# Neural-network predictions for known or invented materials

Compound & Space group & System & Theory & Remark & Result \\
\hline
KNb$_{6}$S$_{12}$ & P-1 & - & ML-r²SCAN & - & estimated E$_{gap}$ 0.00 eV \\
CuAuTiTaO$_{6}$ & F-43m & - & ML-HSE & without LO-TO splitting & ω$_{max}$(Γ) 855 cm⁻¹ \\
rhombohedral CdCl$_{2}$ (0001)/orthorhombic Ca$_{2}$Ga$_{2}$O$_{5}$ (010) & - & - & ML-r2SCAN+rVV10 & this method failed a lab check & work per unit area to separate the interface into two free surfaces 0.31 J/m^2 \\
V$_{4}$Co$_{5}$As$_{5}$ & I-4 & temperature: 300 & ML-r2SCAN+D4 & - & isotope-pure κ$_{ph}$ at T = 300 K, averaged over directions (BTE, r2SCAN) 20.6 W/m·K \\